| Crystal | Symmetry | Functional | R at λ = 650 nm [%] |
|---|---|---|---|
| TaTiRh | Fmm2 | ML-r²SCAN | 62.4 |